ML estimates for real and hypothetical materials (not first-principles results).

| crystal | space group | system | theory | result |
|---|---|---|---|---|
| CdGa2SiAs4 | I-4 | at 300 K | ML-r²SCAN+rVV10 | lattice thermal conductivity κ_pure of isotopically pure material 12.1 W m-1 K-1 |
| Ca3Sb2 | I4_1/acd | temperature: 300 | ML-DFT (r2SCAN) | direction-averaged phonon thermal conductivity of the isotopically pure crystal at room temperature from the Boltzmann transport equation with r2SCAN 1.60 W m-1 K-1 |
| Ag2AsK4O8V | P-1 | T = 300 K | ML-r²SCAN+rVV10 | lattice thermal conductivity κ_pure of isotopically pure material 0.76 W m-1 K-1 |
| CaAlNO6 | P-31c | at 300 K | ML-DFT (r2SCAN) | lattice thermal conductivity κ_pure of isotopically pure material 7.2 W m-1 K-1 |
| Ba2O6VY | Fm-3m | temperature: 300 | ML-DFT (r2SCAN) | direction-averaged phonon thermal conductivity of the isotopically pure crystal at room temperature from the Boltzmann transport equation with r2SCAN 3.7 W m-1 K-1 |
| Al2Co3O6 | Pnnm | T = 300 K | ML-r²SCAN+U | lattice thermal conductivity κ_pure of isotopically pure material 9.1 W m-1 K-1 |
| Na2BeGeO4 | P21/c | - | ML-DFT (r2SCAN) | direction-averaged phonon thermal conductivity of the isotopically pure crystal at room temperature from the Boltzmann transport equation with r2SCAN 4.0 W m-1 K-1 |
| Cl6MgMn2 | R-3 | T = 300 K | ML-r²SCAN+U | lattice thermal conductivity κ_pure of isotopically pure material 2.23 W m-1 K-1 |
| Cu4Li4P3Se16Ta | P4_2/mnm | T = 300 K | ML-r²SCAN+rVV10 | lattice thermal conductivity κ_pure of isotopically pure material 0.86 W m-1 K-1 |
| Cr5O2(PO4)2 | P41212 | at 300 K | ML-r²SCAN+U | lattice thermal conductivity κ_pure of isotopically pure material 3.7 W m-1 K-1 |
| MnAl2Se2S2 | C2 | at 300 K | ML-DFT (r2SCAN) | lattice thermal conductivity κ_pure of isotopically pure material 8.5 W m-1 K-1 |
| CaHgO6Se2 | C2/c | T = 300 K | ML-DFT (r2SCAN) | lattice thermal conductivity κ_pure of isotopically pure material 1.50 W m-1 K-1 |
| Li4Mg3VN5 | C2 | - | ML-r²SCAN+rVV10 | direction-averaged phonon thermal conductivity of the isotopically pure crystal at room temperature from the Boltzmann transport equation with r2SCAN 8.6 W m-1 K-1 |
| Cl10Pb2SnSr3 | P-3m1 | - | ML-r²SCAN+rVV10 | direction-averaged phonon thermal conductivity of the isotopically pure crystal at room temperature from the Boltzmann transport equation with r2SCAN 0.68 W m-1 K-1 |
| MgCd2MnSe4 | I-42m | temperature: 300 | ML-r²SCAN+rVV10 | direction-averaged phonon thermal conductivity of the isotopically pure crystal at room temperature from the Boltzmann transport equation with r2SCAN 5.5 W m-1 K-1 |
| Al7As3C3 | P6_3mc | T = 300 K | ML-DFT (r2SCAN) | lattice thermal conductivity κ_pure of isotopically pure material 16.0 W m-1 K-1 |
| SSe18Si3Sn12 | Pnnm | - | ML-DFT (r2SCAN) | direction-averaged phonon thermal conductivity of the isotopically pure crystal at room temperature from the Boltzmann transport equation with r2SCAN 0.56 W m-1 K-1 |
| SrGaSbS | P63mc | at 300 K | ML-DFT (r2SCAN) | lattice thermal conductivity κ_pure of isotopically pure material 5.1 W m-1 K-1 |
| BaGeS3 | P2_1/c | T = 300 K | ML-r²SCAN+rVV10 | lattice thermal conductivity κ_pure of isotopically pure material 0.73 W m-1 K-1 |
| BaAlSiO4F | C2/c | at 300 K | ML-DFT (r2SCAN) | lattice thermal conductivity κ_pure of isotopically pure material 3.17 W m-1 K-1 |
| BaCaGeO4 | Pnma | - | ML-DFT (r2SCAN) | direction-averaged phonon thermal conductivity of the isotopically pure crystal at room temperature from the Boltzmann transport equation with r2SCAN 2.46 W m-1 K-1 |
| Ba3GaNa3P4 | P6_3mc | T = 300 K | ML-r²SCAN+rVV10 | lattice thermal conductivity κ_pure of isotopically pure material 1.32 W m-1 K-1 |
| Ba2H5I2InO9 | P4/nmm | - | ML-DFT (r2SCAN) | direction-averaged phonon thermal conductivity of the isotopically pure crystal at room temperature from the Boltzmann transport equation with r2SCAN 1.31 W m-1 K-1 |
| Ca3BeCdAs2S2 | R-3m | at 300 K | ML-DFT (r2SCAN) | lattice thermal conductivity κ_pure of isotopically pure material 3.8 W m-1 K-1 |